Approximate values: calculated results with some random noise added.

We consider the F–vacancy complex (F_O–V_Hf) in ferroelectric orthorhombic HfO2 (remark: F_O–v_Hf(+1) can rearrange into a lower defect; the host may rearrange around F_O–v_Hf(+1); the host may rearrange around F_O–v_Hf(0); F_O–v_Hf can rearrange into a lower defect), for which the approximate PBE0 transition level ε(+/0) measured from the VBM is 1.79 eV.
With exchange and correlation described by approximate r2SCAN meta-GGA, the transition level ε(2+/+) measured from the VBM for the N–N complex (N_O–N_O) in bixbyite Sc2O3 is about 2.2 eV.
For the Ca–Si complex (Ca_Al–Si_Al) in α-Al2O3 (R-3c, no. 167), the approximate HSE06 hybrid DFT transition level ε(+/0) measured from the VBM is about 0.2 eV.
Applied to the Ti–vacancy complex (Ti_Hf–V_O) in ferroelectric orthorhombic HfO2, approximate PBE0 gives the transition level ε(-/2-) measured from the VBM as about 5.54 eV.
System: the Y–vacancy complex (Y_Ca–V_Ca) in fluorite CaF2; functional: approximate PBE0; transition level ε(0/-) measured from the VBM: about 1.9 eV.
Approximate PBE0 | Si on Hf's site in HfO2 (Pca21) | transition level ε(-/2-) measured from the VBM | 5.58 eV
At the approximate r2SCAN meta-GGA level, the transition level ε(+/0) measured from the VBM for Mg on Hf's site next to Ti on Hf's site in HfZrO4 (Pc, an ordered alloy) (remark: the host may rearrange around Mg_Hf–Ti_Hf(+1)) is -0.16 eV.
The transition level ε(5+/4+) measured from the VBM obtained with approximate r2SCAN meta-GGA for the N–Si complex (N_O–Si_Hf) in o-HfO2 (Pca2_1, no. 29) (remark: N_O–Si_Hf(+5) has rearranged away from the named sites; N_O–Si_Hf(+5) may not be converged; N_O–Si_Hf(+4) has rearranged away from the named sites) is -0.2 eV.
In approximate r2SCAN meta-GGA, the transition level ε(0/-) measured from the VBM associated with Cl on C's site next to Ga on Si's site in 4H-SiC (P63mc) is about 2.53 eV.
The predicted transition level ε(2+/+) measured from the VBM for the Al–La complex (Al_Si–La_Zr) in zircon-type ZrSiO4 (remark: Al_Si–La_Zr(+2) can rearrange into a lower defect; the host may rearrange around Al_Si–La_Zr(+2); the host may rearrange around Al_Si–La_Zr(+1)), using approximate HSE06 hybrid DFT, is 0.02 eV.
